Surrogate-model predictions

Crystal & Case & Theory & Equilibrium binding energy at mid-gap [eV] \\
\hline
monoclinic HfO2 & C substituting for O and P at a site normally held by Hf side by side & surrogate HSE06 & 2.79 \\